Machine-learning estimates, not calculations

We ran surrogate r2SCAN+rVV10 on GaP (110) (F-43m)/LaSeF (10-10) (P6$_{3}$/mmc) and found that its ideal work of separation is 0.57 J/m².